ML estimates for possibly hypothetical materials (not simulated directly)

At the ML-r2SCAN+U shifted to the HSE06 gap level, orthorhombic Y2GeO5 (Pnnm, #58) shows a Δn(589 nm) of 0.019.
At the ML-r2SCAN+rVV10 shifted to the HSE06 gap level, monoclinic K3NbHg2SO9 (P21, #4) shows a Δn(589 nm) of 0.14.
According to ML-r2SCAN+rVV10 shifted to the HSE06 gap, K2Nb3Cl9 (C2/m) has a Δn(589 nm) of 0.14.
At the ML-r2SCAN+U shifted to the HSE06 gap level, orthorhombic Li2CrO3 (Fddd, #70) shows a Δn(589 nm) of 0.4.
According to ML-r2SCAN+U shifted to the HSE06 gap, trigonal KMo(SO4)2 (P-3, #147) has a Δn(589 nm) of 0.015.
At the ML-r2SCAN+rVV10 shifted to the HSE06 gap level, tetragonal In2SnSe4 (P-42m, #111) shows a Δn(589 nm) of 0.4.
At the ML-r2SCAN+rVV10 shifted to the HSE06 gap level, orthorhombic KGaO3 (C2221, #20) shows a Δn(589 nm) of 0.07.
According to ML-r2SCAN+U shifted to the HSE06 gap, rhombohedral CaLa2VO6 (R-3, #148) has a Δn(589 nm) of 0.08.
According to ML-r2SCAN+rVV10 shifted to the HSE06 gap, trigonal Si20H14N2O2 (P3m1, #156) has a Δn(589 nm) of 0.25.
According to ML-r2SCAN+rVV10 shifted to the HSE06 gap, monoclinic Si6H8CuN10O2 (P21/c, #14) has a Δn(589 nm) of 0.06.
According to ML-r2SCAN+rVV10 shifted to the HSE06 gap, KTlSr2Br6 (R3) has a Δn(589 nm) of 0.019.
According to ML-r2SCAN+rVV10 shifted to the HSE06 gap, Cu2MgP2S6 (C2/c) has a Δn(589 nm) of 0.4.
At the ML-r2SCAN+rVV10 shifted to the HSE06 gap level, monoclinic P3I3Br9N (Cm, #8) shows a Δn(589 nm) of 0.3.
At the ML-r2SCAN shifted to the HSE06 gap level, triclinic AgCu5F12 (P-1, #2) shows a Δn(589 nm) of 0.3.
According to ML-r2SCAN+rVV10 shifted to the HSE06 gap, monoclinic C3H9Al3NO14Ta3 (Cc, #9) has a Δn(589 nm) of 0.07.
At the ML-r2SCAN shifted to the HSE06 gap level, monoclinic Sn2ScRhS6 (P21/c, #14) shows a Δn(589 nm) of 0.5.
According to ML-r2SCAN+rVV10 shifted to the HSE06 gap, CuH6C14N6 (Pbcm) has a Δn(589 nm) of 0.4.
At the ML-r2SCAN+rVV10 shifted to the HSE06 gap level, triclinic C12H17IO2 (P-1, #2) shows a Δn(589 nm) of 0.19.
At the ML-r2SCAN shifted to the HSE06 gap level, CsWO2F3 (Imma) shows a Δn(589 nm) of 0.21.
At the ML-r2SCAN shifted to the HSE06 gap level, Sr3SnOSe4 (Pca21) shows a Δn(589 nm) of 0.08.
According to ML-r2SCAN shifted to the HSE06 gap, Sr3PN (R3) has a Δn(589 nm) of 0.12.
According to ML-r2SCAN shifted to the HSE06 gap, Al5P3Se3 (Pmm2) has a Δn(589 nm) of 0.03.
At the ML-r2SCAN+rVV10 shifted to the HSE06 gap level, FrAgIn2Br8 (P-3) shows a Δn(589 nm) of 0.018.
According to ML-r2SCAN shifted to the HSE06 gap, LiBe2AlGe5Te10 (P1) has a Δn(589 nm) of 0.6.